# Output of a DFT surrogate

With ML-r2SCAN meta-GGA, we obtain for orthorhombic Sc4RhGa3 in No. 25 a B0 of 90 GPa. Calculations on the Cu(Ge) alloy at 800 K with ML-r2SCAN meta-GGA yield an intergranular segregation free energy of -0.38 eV.